Estimates, from a fitted model

Columns: ML-estimated lattice parameter a [Å]; ML-estimated highest optical phonon frequency [cm-1]
hexagonal K₃Si₂F₉ (P6₃/m) = 7.4, 750
Cs2NaSmI6 (Fm-3m) = 12.2, 150
tetragonal Mn₀.₁₂Zn₂.₈₈P₂ (P4₂/nmc) = 8.8, 360
tetragonal LaAl₂Se₂ (I4/mmm) = 4.19, 350
rhombohedral La₀.₈₉Sr₀.₂₅Fe₀.₇₅Ni₀.₁₁O₃ (R3̄c) = 5.45, 680
rhombohedral Tl₂BiI₅ (R3̄m) = 7.2, 130
cubic Mn₃Cu₀.₁Rh₀.₉N₀.₈₇ (Pm3̄m) = 3.88, 550
tetragonal Co₂SnRh (I4̄m2) = 4.25, 230
cubic TiAuCo (F4̄3m) = 4.60, 280
hexagonal Ti₂.₄Lu₀.₆AlC₂ (P6₃/mmc) = 3.18, 660
hexagonal GeB₆Pb₆ (P6/mmm) = 6.9, 770
cubic Sm₄FeGa₁₁.₄₂Ge₀.₅₈ (Im3̄m) = 8.5, 250
hexagonal DyZnPd (P6̄2m) = 7.2, 190
cubic Cd₃Te₂Br₂ (I2₁3) = 10.6, 190
Zr(FeSi)6 (P6/mmm) = 5.20, 450
rhombohedral Na₂PbN₂O₈ (R3̄m) = 5.73, 1300